Machine-learning estimates, not calculations

a B2 NdZn(110)/TaN(10-11) (P-62m) junction was studied in ML-r2SCAN+rVV10, where its ideal work of separation equals 2.7 J/m^2.

Within ML-r2SCAN+rVV10, Im-3m Ra(110) on P63/mmc Tc(0001) is found to have an ideal work of separation of 2.1 J/m^2.

Within ML-r2SCAN+rVV10, a monoclinic Co2Al9(101)/cubic PbS(110) junction (remark: this method failed a lab check: work of separation) is found to have an ideal work of separation of 1.3 J/m^2.

a hexagonal BaNiO3(10-10)/tetragonal Li2CN2(101) junction was studied in ML-r2SCAN+rVV10, where its ideal work of separation equals 0.7 J/m^2.

Within ML-r2SCAN+rVV10, a cubic Laves phase YPt2(111)/413 MAX phase AlTi4N3(0001) junction is found to have an ideal work of separation of 4.8 J/m^2.

a tetragonal TiAl3(101)/orthorhombic NiGe(001) junction was studied in ML-r2SCAN+rVV10, where its ideal work of separation equals 3.1 J/m^2.

Within ML-r2SCAN+rVV10, a hexagonal La(0001)/cubic GaN(110) junction (remark: this method failed a lab check: work of separation) is found to have an ideal work of separation of 2.6 J/m^2.

a cubic LaRh2(100)/hexagonal Ru7B3(0001) junction was studied in ML-r2SCAN+rVV10, where its ideal work of separation equals 3.7 J/m^2.

Within ML-r2SCAN+rVV10, an orthorhombic Si2N2O(110)/cubic Bi2Sn2O7(110) junction is found to have an ideal work of separation of 1.5 J/m^2.

Within ML-r2SCAN+rVV10, an A15 Nb3Te(100)/tetragonal Ba2SnO4(001) junction (remark: this method failed a lab check: work of separation) is found to have an ideal work of separation of 1.4 J/m^2.

Within ML-r2SCAN+rVV10, a MAX-phase Zr2InN(0001)/cubic LiBr(110) junction (remark: this method failed a lab check: work of separation) is found to have an ideal work of separation of 0.8 J/m^2.

a CuAu-type NbIr(110)/cubic Pd13Te3(100) junction was studied in ML-r2SCAN+rVV10, where its ideal work of separation equals 4.3 J/m^2.

Within ML-r2SCAN+rVV10, an orthorhombic Rb2P3(001)/rhombohedral KNdTe2(10-14) junction is found to have an ideal work of separation of 0.3 J/m^2.

the Pd(111)/YF3(001) (β-YF3 type) interface was studied in ML-r2SCAN+rVV10 (remark: this method failed a lab check: a work of adhesion's change between two substrates), where its ideal work of separation equals 0.7 J/m^2.

Within ML-r2SCAN+rVV10, a cubic YH2(111)/hexagonal Ta2AlC(0001) junction is found to have an ideal work of separation of 2.6 J/m^2.

Within ML-r2SCAN+rVV10, an orthorhombic CuSe2(010)/trigonal Ho2O2Se(01-11) junction (remark: this method failed a lab check: work of separation) is found to have an ideal work of separation of 0.5 J/m^2.